| Crystal | Theory | Remark | Interfacial work of separation [J/m²] |
|---|---|---|---|
| Ta(110) coating on LiCl(001) | ML-r²SCAN+rVV10 | this method failed a lab check | 0.40 |
| Pd(111) coating on HfN(110) | ML-r²SCAN+rVV10 | this method failed a lab check | 4.25 |
| Sn(100) coating on MoO$_{2}$(100) | ML-r²SCAN+rVV10 | this method failed a lab check | 0.85 |
| Zn(0001) coating on YAlO$_{3}$(010) | ML-r²SCAN+rVV10 | this method failed a lab check | 1.49 |
| Pd(111) coating on baddeleyite-type HfO$_{2}$(111) | ML-r²SCAN+rVV10 | this method failed a lab check | 1.29 |
| Ag(001) coating on CaTiO$_{3}$(100) | ML-r²SCAN+rVV10 | this method failed a lab check | 0.76 |
| CuZn(110) coating on Ta$_{2}$O$_{5}$(110) | ML-r²SCAN+rVV10 | this method failed a lab check | 0.89 |
| Ba(110) on BaSO4(001) (baryte structure) | ML-r²SCAN+rVV10 | this method failed a lab check | 0.55 |